Please note that all values here are machine-learned estimates of the indicated method's results, not actual calculations or measurements. Some random noise has been added.

Using ML-predicted HSE06, we find that the association energy (energy released on pairing, with all species neutral) for a single H interstitial paired with one Ni atom in an interstitial position at nearest-neighbour distance in cubic BN is 2.86 eV.
Question: For interstitial Li with the Ag interstitial as its nearest neighbour in AlN, what is the pair stabilization energy (energy saved by combining two neutral defects into a neutral complex) in ML-predicted HSE06? Answer: 1.5 eV.
In this work, the defect binding energy (pair and separate parts all uncharged, positive means bound) for the Mn-on-Cu substitution and vanadium at an interstitial site on neighbouring sites in Cu2O (Pn-3m) at the ML-predicted HSE06 level is about 1.96 eV.
ML-predicted HSE06 puts the pair stabilization energy (energy saved by combining two neutral defects into a neutral complex) for diamond with Mo at a site normally held by C sitting right next to a single Sr atom replacing C at 2.9 eV.
The ML-predicted HSE06 result for the neutral binding energy (referenced to the two isolated neutral defects, positive if pairing is favoured) of Ag occupying one Ge site directly beside substitutional Ga on the Ge site in GeO2 (P42/mnm) is 0.67 eV.
Next is an extra O atom between lattice sites and a single Mn atom replacing Hf on neighbouring sites in monoclinic HfO2, where ML-predicted HSE06 puts the binding energy (neutral pair relative to its separate neutral parts, positive if bound) at 0.95 eV.
For reference, the ML-predicted HSE06 pair stabilization energy (energy saved by combining two neutral defects into a neutral complex) for the nearest-neighbour pair of a single H interstitial and an interstitial Li atom in Al2O3 (C2/m) is 0.1 eV.
In the case of Cl substituting for O and a single Ga atom replacing Ge in adjacent positions in the quartz-type GeO2 lattice, the neutral complex binding energy from ML-predicted HSE06 is about 5.1 eV.
Based on ML-predicted HSE06, the complex binding energy (sum of the two neutral formation energies minus that of the neutral pair) for Ni at an interstitial site paired with Mg at a site normally held by W at nearest-neighbour distance in bulk 2H-WSe2 is estimated at about 1.75 eV.
Within the ML-predicted HSE06 approximation, the association energy (energy released on pairing, with all species neutral) for the nearest-neighbour pair of Al at a site normally held by Ge and interstitial Fe in rutile GeO2 takes the value 3.8 eV.
For one Au atom in place of a host Zr atom paired with Cd occupying one Hf site at nearest-neighbour distance in HfZrO4 (Pc) (remark: all defects neutral), ML-predicted HSE06 gives the defect-pair binding energy as 0.4 eV.
As for F at a site normally held by O with Bi occupying one O site as its nearest neighbour in anatase TiO2, the pair binding energy (energy of the isolated neutral defects minus that of the neutral pair) with ML-predicted HSE06 comes out at 2.14 eV.
For a vacancy left by a missing La atom with In occupying one Al site as its nearest neighbour in LaAlO3, the pairing energy (isolated neutral defects minus neutral pair, positive if bound) at the ML-predicted HSE06 level of theory is 0.4 eV.
Note on the nearest-neighbour pair of the Sb-on-Se substitution and Sb substituting for Se in monolayer MoSe2: binding energy (cost of moving the two defects far apart, all species neutral) with ML-predicted HSE06 is 1.02 eV.
If ML-predicted HSE06 is used for the Mn_i defect and Br on the N sublattice side by side in cubic BN, the resulting neutral complex binding energy is 0.37 eV.
The ML-predicted HSE06 functional places the complex binding energy (sum of the two neutral formation energies minus that of the neutral pair) for bulk 2H-WSe2 with Be at a site normally held by W sitting right next to the H_Se substitutional defect at 1.4 eV.
Result for the F_i defect and a vacancy on the Ga sublattice in adjacent positions in the InGaAs2 lattice, ML-predicted HSE06 level, pair stabilization energy (energy saved by combining two neutral defects into a neutral complex): 1.4 eV.
The ML-predicted HSE06 functional places the binding energy (energy released when two neutral defects form a neutral pair) for the Si-on-Be substitution adjacent to the Au_Be substitutional defect in BeO at 6.7 eV.
